Every entry in this file is a machine-learned estimate of what the listed functional would return, not a calculated or measured result. Some random noise has been added.

We consider Ge on the Si sublattice at the boundary between Si(110) and a film of Ru (hcp) (remark: an idealized interface), for which the surrogate r2SCAN dopant segregation energy is -0.06 eV.
Note that the surrogate r2SCAN work of adhesion (energy per area to part the interface into relaxed surfaces, leaving the impurity where the energy is lower) for the Cu(111)/Ti-terminated Mn5Si3-structured Ti5Si3(10-11) junction incorporating an amount of Mn equivalent to 0.14 ML (remark: not checked against measurements) is about 2.9 J/m².
For a system consisting of CuAu(101)/tugarinovite-structured MoO2(-101) with C at 0.44 monolayer coverage between film and substrate (remark: not checked against measurements), the surrogate r2SCAN relaxed separation energy per unit area is 0.5 J/m².
Surrogate r2SCAN predicts the segregation energy (minimum dopant energy over interface sites minus its energy within the semiconductor) for the As_Si substitutional defect at the Y2In/Si(001) interface (remark: an idealized interface) to be about -1.4 eV.
